Approximate values from a learned model for real and hypothetical materials (not simulated directly).

[ML-r2SCAN] tetragonal Cs2MgWO2(PO4)2 (P41212, no. 92): electron mass (in the ab plane) = 11.4 m_e